{"formula": "Sr2WFe", "sg": "C2/m", "xc": "ML-r2SCAN, from the Fermi surface", "average plasma frequency [eV]": 2.19}
{"formula": "Ra4Al6O12S", "sg": "I-43m", "xc": "ML-r²SCAN", "average LTC at 300 K excluding isotope scattering, from r2SCAN Boltzmann transport calculations [W/m-K]": 1.94}
{"formula": "amorphous Ga0.7Pr0.3O1.5 on GaN", "xc": "ML-r2SCAN with hybrid band edges", "remark": "a learned potential made the glass; this method failed a lab check; 4f levels left out", "conduction band offset (insulator minus the semiconductor) [eV]": 0.86}
{"formula": "ZnGaTiN3", "sg": "P21", "case": "(100) surface", "xc": "ML-r²SCAN", "E_surf [J/m²]": 1.55}
{"formula": "Rb3SmF6", "sg": "P21/c", "xc": "ML-r2SCAN and HSE06", "electronic contribution to the dielectric constant": 1.94}
{"formula": "In2IrGa", "sg": "P63/mmc", "case": "(0001) surface", "xc": "ML-r²SCAN", "E_vac − E_F [eV]": 3.86}
{"formula": "Sn0.48Ge0.3Zn0.22O1.78 glass", "xc": "ML-r²SCAN", "remark": "a learned potential made the glass", "low-frequency dielectric constant": 12.7}
{"formula": "K18Cd3Ge6As6S13", "sg": "Cm", "case": "neutral S vacancy, S-rich", "xc": "ML-r2SCAN+rVV10", "defect formation enthalpy ΔH_f [eV]": 2.92}